Surrogate-model predictions for materials that may not exist (not first-principles results):

crystal & space group & theory & ionization potential [eV] \\
\hline
AlP(3 2 0) surface & F$\bar{4}$3m & ML-r2SCAN+rVV10 & 5.7 \\
MnFeGaO$_{4}$(0 0 1) surface & P4$_{1}$22 & ML-r2SCAN+U & 5.1 \\